Machine-learning estimates (not calculations).

Calculations on In0.125Ga0.875N/In0.125Al0.875N on AlN(0001) with ML-HSE06 + SOC (remark: this method failed a lab check) yield a hole barrier from the first layer into the second of 0.7 eV. Calculations on the (0 1 3) facet of orthorhombic CoFeV (Pnma, #62) with ML-r2SCAN yield a work function of 4.6 eV. With ML-r2SCAN+rVV10, we obtain for amorphous W64Ge26Sn10 oxide (remark: a learned potential made the glass) a formation energy of -2.1 eV/atom. Calculations on CdLaFeWSe6 (P1) with ML-HSE06 yield an electronic permittivity of 10. Calculations on orthorhombic Ge₃La₃Zn₂ (Cmcm, #63) with ML-r2SCAN yield a bulk modulus of 67 GPa. With ML-r2SCAN, we obtain for the (0 1 0) facet of monoclinic Ca₈P₂S₅ (P2₁/c, #14) an ionization potential of 3.6 eV. Calculations on rhombohedral AgHf₂Zn₁₆ (R3m, #160) with ML-r2SCAN yield an estimated band gap of 0.0 eV. With ML-r2SCAN, we obtain for rhombohedral B₂Fr₂HfO₆ (R-3m, #166) a mean electron effective mass of 0.5 electron masses. Calculations on a LaCd (110) (Pm-3m) contact on SrTiO₃ (110) (Pm-3m), lattice match 2 with ML-r2SCAN+rVV10 with HSE06 band edges (remark: this method failed a lab check) yield an electron barrier of 0.1 eV. With ML-r2SCAN, we obtain for largely disordered Tl3Ir on amorphous HfO2 (remark: a learned potential made the glass) a unrelaxed work of separation of 0.5 J/m². Calculations on Al–Si–Zr–O glass (25.6 at.% Al, 7.1 at.% Si, 4.9 at.% Zr and 62.4 at.% O) with ML-r2SCAN+rVV10 (remark: a learned potential made the glass) yield a density of 3.4 g/cm³. Calculations on monoclinic Fr₂KPaS₄ (P2/m, #10) with ML-HSE06 yield an estimated band gap of 2.6 eV. Calculations on the (121) surface of La3SnN (P21/c) with ML-r2SCAN yield a surface energy of 0.8 J/m². With ML-r2SCAN, we obtain for monoclinic Ag₂MgSe₃SiTe (Cm, #8) an electronic permittivity of 6.8. Calculations on monoclinic Pd₅Te₄ (C2, #5) with ML-r2SCAN+rVV10 yield an estimated band gap of 0.0 eV. Calculations on hexagonal At₂Ba₇Cl₁₂ (P-6, #174) with ML-r2SCAN+rVV10 yield a shear modulus of 15 GPa.